According to ML-r2SCAN, Ca3Zn4Al7 (C2/m) has an average interband dielectric loss factor ε″ over the 800–2500 nm band of 45.9.